Machine-learning estimates, not calculations

Al2O3, Si in interstitial configuration, q = +2, corundum by surrogate HSE06 → diffusion barrier 2.58 eV
SiC, substitutional As on the Si sublattice diffusing with a Si vacancy in charge state -1, 3C by ML-r2SCAN → migration enthalpy 3.85 eV
AlAs (F-43m), migration of interstitial lanthanum, zinc-blende, charge +3 by ML-r2SCAN → diffusion barrier 1.5 eV
Si3N4 (P63/m), Ga migration by the vacancy mechanism, β-phase, on N's site, paired with a vacancy of N, charge +3 by ML-predicted r2SCAN → migration barrier 3.59 eV
ZnO, Fe_Zn-V_Zn pair in charge state -2, wurtzite by ML-predicted HSE06 → energy barrier for diffusion (excluding formation) 1.08 eV
WSe2 (P63/mmc), Mo migration by the interstitial mechanism, bulk 2H, charge +3 by ML-estimated HSE06 → migration energy 1.62 eV
SnO (P4/nmm), mobile interstitial Hf, q = +4, tetragonal by surrogate r2SCAN → migration barrier 1.34 eV
zinc-blende ZnSe, S_Se bound to a nearest-neighbour Se vacancy, q = +2 by estimated r2SCAN → kinetic barrier to long-range diffusion 1.52 eV
Ge (Fd-3m), Ge-site W with an adjacent Ge vacancy carrying total charge +3, diamond-cubic by surrogate r2SCAN → rate-limiting migration barrier 1.65 eV
In2O3 (Ia-3), interstitial palladium diffusion, bixbyite, charge 0 by ML-r2SCAN → migration barrier 0.75 eV
Cu2O (Pn-3m), interstitial Au diffusion, cuprite, charge -1 by ML-predicted r2SCAN → migration barrier 0.34 eV
HfO2 (P21/c), interstitially diffusing W [+4], monoclinic by surrogate HSE06 → migration enthalpy 2.75 eV